Estimates only: a machine-learned model predicted what each named method would give, and no value below is a calculation or measurement. Some random noise has been added.

For the relaxed separation work (lower of the values for leaving the impurity on the film or on the substrate) for IrO2(110) (rutile structure) covered first with 0.67 ML of H and then with Au(001) (remark: this method has passed no lab check, and failed one on pairs that react), the surrogate r2SCAN+rVV10 value is 0.9 J/m².
[surrogate r2SCAN] The energy of segregation (dopant at the optimal interface site minus dopant in the semiconductor) for Na at an interstitial site at the interface that Ge(001) forms with Li (remark: an idealized interface) is -0.3 eV.
The interfacial work of separation (both surfaces relaxed, impurity retained by the one that binds it more strongly) for Nb(110) on N-ended ε-Fe2N-type Ta2N(-12-11) with 7.8 N atoms per square nanometre between them (remark: not checked against measurements), according to surrogate r2SCAN, is 2.8 J/m².
This section concerns Pt(111) bonded to SiO2(001) (α-cristobalite structure) with 6.3 Cl atoms per square nanometre in between (remark: not checked against measurements), whose relaxed work of adhesion in surrogate r2SCAN is 0.4 J/m2.
The defect-pair binding energy that surrogate HSE06 assigns to an interstitial C atom and a single Zr atom replacing Ce on neighbouring sites in fluorite CeO2 (remark: all defects neutral) is 2.7 eV.
The surrogate r2SCAN data give the relaxed work of adhesion for the Cr(110)/Ta2C(01-12) (anti-CdI2 structure) boundary decorated with Ti at a dose of 4.4e14 cm^-2 (remark: not checked against measurements) as 3.9 J/m2.
The total binding energy obtained with surrogate HSE06 for the PS3V cluster in Ge (remark: all defects neutral) is 8.18 eV.
The surrogate r2SCAN+rVV10 number for the work of separation of Au(001) on TiN(001) (rock salt structure) with H at 1/2 monolayer coverage between them (remark: this method has passed no lab check, and failed one on pairs that react) is about 1.21 J/m².
Surrogate r2SCAN | a single Al atom replacing Si at the boundary between Si(111) and a film of Ni3Ge (remark: an idealized interface) | energy of segregation (dopant at the optimal interface site minus dopant in the semiconductor) | -1.3 eV
For the Sb_Si substitutional defect and Cr on the Ge sublattice on neighbouring sites in SiGe (F-43m), the complex binding energy (sum of the two neutral formation energies minus that of the neutral pair) expected from surrogate HSE06 is 1.5 eV.
Modelling Si containing interstitial Ru attached to the dopant-decorated vacancy In2V with surrogate HSE06, one finds that the interstitial trapping energy (energy before capture minus energy after, neutral charge states throughout) is 2.2 eV.
